According to ML-r2SCAN+rVV10, C$_{18}$H$_{30}$N$_{4}$O$_{8}$S$_{2}$ (space group P$\bar{1}$) has a bulk modulus B of 16.4 GPa.
At the ML-DFT (r2SCAN) level, BaAg$_{3}$Ge (space group I4mm) shows a rigidity modulus of 17.4 GPa.
According to ML-DFT (r2SCAN), GdIn$_{2}$O$_{4}$ (space group R3m) has a r2SCAN-calculated ε$_{inf}$ of 5.38.
According to ML-DFT (r2SCAN), Y3Rh7Ge4 (space group C2/m) has an intrinsic resistivity at 300 K of 58 μΩ-cm.
At the ML model of the study of adsorption in HSE06 (starting from r2SCAN's structures) level, the (001) surface of Zr$_{3}$AgRh$_{12}$O$_{2}$ (space group I4mm) shows a ΔE$_{ads}$(CO) at the HSE06 level of -1.45 eV.
At the ML-DFT (r2SCAN) level, a neutral Ga vacancy defect (Vac$_{\mathrm{Ga}}$) in Fe$_{2}$GaC (space group P6$_{3}$/mmc) (gallium-rich environment) shows a ΔE$_{f}$ of 1.61 eV.
According to ML-DFT (r2SCAN), Ta$_{2}$AlC in contact with CdS(10$\bar{1}$0) has an areal energy density of the interface of -0.02 J/m^2.
At the ML-r2SCAN+rVV10 level, C9H13N5O3 (space group P-1) shows an electron band mass of 7.1 m₀.
According to ML-DFT (r2SCAN), Mo3Pd25In4 (space group Pm-3m) has a rigidity modulus of 67 GPa.
According to ML-r2SCAN+rVV10, LiSr$_{2}$AgB$_{2}$S$_{6}$ (space group P2$_{1}$/c) has a bulk modulus B of 41.5 GPa.
According to ML-hybrid DFT (HSE06), NiScGeTe$_{3}$ (space group Cmcm) has an estimated VBM–CBM gap of 0.00 eV.
At the ML-r2SCAN with hybrid band edges level, amorphous Si0.7Al0.3O1.13N0.48 on monolayer MoS2 (remark: a learned potential made the glass; this method failed a lab check) shows a CBO (barrier for electrons) of 2.47 eV.
According to ML-DFT (r2SCAN), a-Ca$_{8}$Co$_{51}$Fe$_{14}$Si$_{27}$ (remark: a learned potential made the glass) has an energy of formation from the elements of -0.16 eV/atom.
At the ML-r2SCAN+D3 level, amorphous Si28As7Te46Se19 (remark: a learned potential made the glass) shows a form. energy of -0.07 eV/atom.
At the ML-DFT (r2SCAN) level, a neutral W vacancy in WRu (space group Pm-3m) (W-rich) shows a ΔE$_{f}$ of 1.26 eV.
At the ML model of the study of a defect (r2SCAN, against HSE06's band edges) level, Al in an interstitial position (Al$_{\mathrm{i}}$) in Hf$_{7}$SiO$_{16}$ (space group P1) (remark: further charges may be stable) shows a formation energy of the defect with the Fermi level at mid-gap, under growth conditions that favour it of -0.02 eV.